Estimates, from a fitted model

Columns: ML-estimated band gap [electron volts]; ML-estimated atomic volume [Å³]; ML-estimated Debye temperature [K]
BaNa4Fe2B2O9, 2.3 12.84 410
Sr3NiSnO6, 3.0 13.73 410
Eu3Tb4Te9, 1.2 33.7 180
PrP5, 0.62 21.2 320
Dy2O2.4S0.6, 4.4 15.46 390
AgAs0.1Bi0.9S2, 1.1 22.8 180
Ba2GaSbO5, 3.5 17.36 300
thallic sulfide [Ia-3, No. 206], 1.7 25.9 140